| Compound | Symmetry | Functional | Surface energy [J/m²] |
|---|---|---|---|
| Y<sub>2</sub>CoNi<sub>6</sub>Mo (11-20) surface | P3m1 | ML-r2SCAN meta-GGA | 2.03 |
| CaTl<sub>2</sub> (10-12) surface | P6<sub>3</sub>/mmc | ML-r²SCAN+rVV10 | 0.74 |